Machine-learning estimates, not calculations

According to surrogate r2SCAN+rVV10, the cubic ZrMo₂(111)/rhombohedral La₂GeI₂(0001) interface (remark: this method failed a lab check: work of separation) has a work of interfacial separation of 0.8 J/m^2. According to surrogate r2SCAN+rVV10, the cubic PbTe(110)/cubic BAs(110) interface has a work of interfacial separation of 1 J/m^2. At the surrogate r2SCAN+rVV10 level, the body-centered cubic Mo(110)/H-phase Ti₂AlN(0001) interface shows a work of interfacial separation of 5.8 J/m^2. According to surrogate r2SCAN+rVV10, the tetragonal TaP(101)/rhombohedral LiPb(10-11) interface has a work of interfacial separation of 1.9 J/m^2. According to surrogate r2SCAN+rVV10, the trigonal HfSe₂(0001)/orthorhombic P(010) interface has a work of interfacial separation of 0.3 J/m^2. At the surrogate r2SCAN+rVV10 level, the CrB-type TaB(001)/hexagonal CaAgAs(10-10) interface (remark: this method failed a lab check: work of separation) shows a work of interfacial separation of 2.4 J/m^2. At the surrogate r2SCAN+rVV10 level, the hexagonal PtSb(10-11)/tetragonal AgInS₂(110) interface (remark: this method failed a lab check: work of separation) shows a work of interfacial separation of 1.1 J/m^2. According to surrogate r2SCAN+rVV10, the rhombohedral Bi(0001)/cubic GaN(110) interface (remark: this method failed a lab check: work of separation) has a work of interfacial separation of 0.5 J/m^2. According to surrogate r2SCAN+rVV10, the hexagonal Ti(0001)/rhombohedral RhF₃(0001) interface (remark: this method failed a lab check: work of separation) has a work of interfacial separation of 6.4 J/m^2. According to surrogate r2SCAN+rVV10, the tetragonal Nb₅Si₃(101)/orthorhombic Fe₃Al₂Si₄(010) interface has a work of interfacial separation of 3.6 J/m^2. According to surrogate r2SCAN+rVV10, the CsCl-type ErMg(111)/rhombohedral ZnTiO₃(0001) interface (remark: this method failed a lab check: work of separation) has a work of interfacial separation of 3.2 J/m^2. According to surrogate r2SCAN+rVV10, P42/mnm ZnF2(100) on P213 OsSi(100) has a work of interfacial separation of 1 J/m^2.